A fitted model's guesses for real and hypothetical materials.

ML-r2SCAN run on PtCuSr (I4̄m2) finished: formation energy = -0.5 eV/atom